Estimated by a model fitted to DFT

We ran surrogate r2SCAN+rVV10 on Im-3m Na(110) on Fd-3m ZrW2(110) and found that its separation work is 1.44 J/m2.
When a Fe(110)/MnP-structured NiSi(011) stack is calculated with surrogate r2SCAN+rVV10 (remark: this method has passed no lab check, and failed one on pairs that react), the ideal work of separation (W$_{sep}$) is 3.91 J/m2.
We ran surrogate r2SCAN+rVV10 on WN(10$\bar{1}$0) with a BaAg$_{5}$(10$\bar{1}$0) overlayer and found that its separation work is 1.67 J/m2.
When Im-3m V(100) on F-43m ZnTe(100) is calculated with surrogate r2SCAN+rVV10 (remark: this method failed a lab check: work of separation), the separation work is 2.22 J/m2.
We ran surrogate r2SCAN+rVV10 on PrCd(110) with a NbAu$_{2}$(11$\bar{2}$0) overlayer and found that its separation work is 2.93 J/m2.
When Li(110) with a Dy(10$\bar{1}$0) overlayer is calculated with surrogate r2SCAN+rVV10, the separation work is 1.35 J/m2.
When Cu(110) with a MgPd(100) overlayer is calculated with surrogate r2SCAN+rVV10, the separation work is 3.01 J/m2.
When ScF$_{3}$(110) with a RbTmS$_{2}$(10$\bar{1}$4) overlayer is calculated with surrogate r2SCAN+rVV10, the separation work is 0.76 J/m2.
When NaNO$_{3}$(0001) with a Si$_{2}$N$_{2}$O(010) overlayer is calculated with surrogate r2SCAN+rVV10, the separation work is 1.31 J/m2.
We ran surrogate r2SCAN+rVV10 on Cr$_{3}$C(001) with a PrHg(110) overlayer and found that its separation work is 3.11 J/m2.
We ran surrogate r2SCAN+rVV10 on Ba$_{3}$V$_{2}$O$_{8}$(0001) with a MgRh$_{2}$O$_{4}$(111) overlayer and found that its separation work is 2 J/m2.
When NiS(02$\bar{2}$1) with a Zr$_{2}$Si(001) overlayer is calculated with surrogate r2SCAN+rVV10, the separation work is 4.21 J/m2.
We ran surrogate r2SCAN+rVV10 on ferroelectric orthorhombic HfO$_{2}$(110) with a Co$_{2}$FeAl(110) overlayer (remark: this method failed a lab check: work of separation) and found that its separation work is 1.89 J/m2.
We ran surrogate r2SCAN+rVV10 on CsF(100) with a VTc(110) overlayer (remark: this method failed a lab check: work of separation) and found that its separation work is 0.51 J/m2.
When LaGaO$_{3}$(001) with a tetragonal BaTiO$_{3}$(110) overlayer is calculated with surrogate r2SCAN+rVV10, the separation work is 2.99 J/m2.
When SrGa$_{4}$(112) with a HfRu(110) overlayer is calculated with surrogate r2SCAN+rVV10, the separation work is 2.66 J/m2.